Output of a DFT surrogate for real and hypothetical materials (not calculations):

We ran ML-HSE06+SOC on the Ge/Al<sub>0.9375</sub>Ga<sub>0.0625</sub>As<sub>0.3125</sub>P<sub>0.6875</sub> interface grown on AlP<sub>0.8125</sub>Sb<sub>0.1875</sub>(001) (remark: this method failed a lab check) and found that its hole barrier from the first layer into the second layer is 1.51 eV.
We ran ML-r2SCAN on AlLaGe (I4<sub>1</sub>md, no. 109) (remark: without LO-TO splitting) and found that its ω<sub>max</sub>(Γ) is 355 cm⁻¹.
When ZrSiS/1L-PtSe<sub>2</sub> is calculated with ML-r²SCAN+rVV10 with HSE06 band edges (remark: this method failed a lab check), the φ<sub>Bn</sub> is 0.83 eV.
We ran ML-HSE06+D3 on SnBr2 (P63mc) and found that its estimated VBM–CBM gap is 2.64 eV.